Approximate values: calculated results with some random noise added.

The approximate r2SCAN+rVV10 with HSE06 band edges value of the valence-band edge of the film above that of the substrate for cubic BaZrO3(100)/tetragonal SnO(001) is -2.2 eV.
The approximate HSE06 prediction for the binding energy for neutral defects (energy released on pairing) of Fe_Ga–Ge_Ga in beta-Ga2O3 (#12) is about 0.76 eV.
In the approximate r2SCAN with HSE06 band edges description of a film of PtGe on CdZnTe2(001) (remark: this method failed a lab check: a barrier's change between two contacts on one III–V crystal; this method failed a lab check: a barrier's change between two nitrides or other such compounds on Si or Ge), the hole injection barrier is 0.81 eV.
Within approximate HSE06, the binding energy for neutral defects (energy released on pairing) for Mg_Ga–Si_Ga in wurtzite GaN comes to 3.89 eV.
The approximate PBE0 number for the binding energy for F_O• + N_O•••• → (F_O–N_O)••••• (energy released on pairing) of F_O–N_O in rhombohedral AlLaO3 is about -0.13 eV.
Estimated acceptor level (−1/0) above E_v for Mg on Ti's site next to Mg on Ti's site in anatase TiO2 (I41/amd) (remark: the host may rearrange around Mg_Ti–Mg_Ti(0); the host may rearrange around Mg_Ti–Mg_Ti(-1)) (approximate r²SCAN): 0.32 eV.
The approximate r²SCAN prediction for the acceptor level (−1/0) above E_v of Al_Ga–Ca_Ga in β-Ga2O3 is about 0.45 eV.
According to approximate r²SCAN, the binding energy of the solute-vacancy pair (positive when bound) for Zr migration by the vacancy mechanism in Ag (Fm-3m, fcc, on Ag's site, paired with a vacancy of Ag) equals about 0.0 eV.
Applied to Mo migration by the interstitial mechanism in In2O3 (Ia-3, bixbyite, charge +6) (remark: r2SCAN's barrier changed by -0.56 eV from the smaller supercell to the larger, so it may not be converged in the cell's size; In r2SCAN another form that isn't compact lies up to 0.7 eV below the one that the barrier counts from; The lowest form's or the saddle's largest moves, in the smaller cell and then in HSE06, add up to over 0.8 Å, so HSE06's value is less sure), approximate r²SCAN gives the migration energy (E_m) for three-dimensional transport as about 2.38 eV.
Property: dopant energy at the interface relative to that in bulk In0.5Ga0.5As; system: Sc in place of Al, Ga or In at the interface of In0.5Al0.5As on In0.5Ga0.5As(001) (0.72×10¹⁴ per cm²); approximate r²SCAN value: about 0.0 eV.
